Machine-learning estimates, not calculations

- tetragonal In(001) on hexagonal Hf3Al3C5(0001): ML-predicted r2SCAN+rVV10 interfacial work of separation 1.9 J m⁻²
- hexagonal MoP(10-10) on cubic Hg3S2Cl2(100): ML-predicted r2SCAN+rVV10 (remark: this method failed a lab check: work of separation) interfacial work of separation 1 J m⁻²
- Cd(0001) bonded to YAlO3(100): ML-predicted r2SCAN+rVV10 (remark: this method failed a lab check: a work of adhesion's change between two substrates) interfacial work of separation 0.7 J m⁻²
- Cr(110) bonded to SrO(110): ML-predicted r2SCAN+rVV10 (remark: this method failed a lab check: a work of adhesion's change between two substrates) interfacial work of separation 1.8 J m⁻²
- Pm-3m AuZn(110) on P63/mmc Be(0001): ML-predicted r2SCAN+rVV10 interfacial work of separation 2.3 J m⁻²
- orthorhombic YSi(111) on hexagonal Ti3Al(10-10): ML-predicted r2SCAN+rVV10 interfacial work of separation 3 J m⁻²
- orthorhombic Nb2C(100) on cubic DyH2(110): ML-predicted r2SCAN+rVV10 interfacial work of separation 2.7 J m⁻²
- P-6m2 WN(10-10) on R-3m RbLaS2(0001): ML-predicted r2SCAN+rVV10 (remark: this method failed a lab check: work of separation) interfacial work of separation 0.3 J m⁻²
- hexagonal PtSn(10-10) on cubic TbAs(100): ML-predicted r2SCAN+rVV10 interfacial work of separation 1.2 J m⁻²
- rhombohedral Mo3Te4(01-12) on cubic LiAlGe(110): ML-predicted r2SCAN+rVV10 (remark: this method failed a lab check: work of separation) interfacial work of separation 0.7 J m⁻²
- cubic ScPt(110) on cubic HfRu(100): ML-predicted r2SCAN+rVV10 interfacial work of separation 4 J m⁻²
- cubic LuRh2(110) on orthorhombic ZrPtGe(100): ML-predicted r2SCAN+rVV10 interfacial work of separation 4.4 J m⁻²
- trigonal Ta2N(10-10) on cubic TaIr3(111): ML-predicted r2SCAN+rVV10 interfacial work of separation 4.9 J m⁻²
- hexagonal MoP(0001) on rhombohedral B6O(0001): ML-predicted r2SCAN+rVV10 (remark: this method failed a lab check: work of separation) interfacial work of separation 4.3 J m⁻²
- SiC(110) (F-43m) on tetragonal ZnSnSb2(110): ML-predicted r2SCAN+rVV10 interfacial work of separation 1.5 J m⁻²
- tetragonal MoB(001) on rhombohedral B6As(01-12): ML-predicted r2SCAN+rVV10 (remark: this method failed a lab check: work of separation) interfacial work of separation 2.9 J m⁻²
- Pm-3m LaCd(100) on Pm-3m NbRh3(111): ML-predicted r2SCAN+rVV10 interfacial work of separation 3.5 J m⁻²
- cubic TiIr3(100) on cubic ZnS(110): ML-predicted r2SCAN+rVV10 (remark: this method failed a lab check: work of separation) interfacial work of separation 2.6 J m⁻²
- tetragonal AgAlSe2(101) on cubic PbSe(110): ML-predicted r2SCAN+rVV10 interfacial work of separation 0.7 J m⁻²
- Fd-3m TiW(100) [bcc (100)] on Pm-3m TiRe(110): ML-predicted r2SCAN+rVV10 interfacial work of separation 4.8 J m⁻²
- I4/mcm W2B(001) on Fm-3m Pd(100): ML-predicted r2SCAN+rVV10 interfacial work of separation 5.9 J m⁻²
- cubic LiGa(100) on tetragonal AgInS2(101): ML-predicted r2SCAN+rVV10 (remark: this method failed a lab check: work of separation) interfacial work of separation 1.4 J m⁻²
- P6/mmm YSi2(10-11) on Pm-3m CoAl(110): ML-predicted r2SCAN+rVV10 interfacial work of separation 2.9 J m⁻²
- orthorhombic Gd3NbO7(010) on orthorhombic Ge2ON2(110): ML-predicted r2SCAN+rVV10 interfacial work of separation 1.6 J m⁻²
- P213 RhSi(110) on Cmmm Nb5B6(010): ML-predicted r2SCAN+rVV10 interfacial work of separation 4.3 J m⁻²
- cubic Ta(110) on cubic InP(111)B: ML-predicted r2SCAN+rVV10 (remark: this method failed a lab check: work of separation) interfacial work of separation 3.6 J m⁻²
- orthorhombic FeAl6(100) on cubic ZnSe2(110): ML-predicted r2SCAN+rVV10 (remark: this method failed a lab check: work of separation) interfacial work of separation 2 J m⁻²
- Fm-3m ErSb(100) on Fd-3m ZrW2(100): ML-predicted r2SCAN+rVV10 interfacial work of separation 2.6 J m⁻²
- cubic CuAu3(111) on cubic Ag(100): ML-predicted r2SCAN+rVV10 interfacial work of separation 2.3 J m⁻²
- cubic KF(100) on cubic SrTiO3(110): ML-predicted r2SCAN+rVV10 interfacial work of separation 0.4 J m⁻²
- tetragonal CuAl2(101) on trigonal La2O2S(01-11): ML-predicted r2SCAN+rVV10 (remark: this method failed a lab check: work of separation) interfacial work of separation 1.1 J m⁻²
- hexagonal WC(10-11) on cubic SrS(100): ML-predicted r2SCAN+rVV10 (remark: this method failed a lab check: work of separation) interfacial work of separation 1 J m⁻²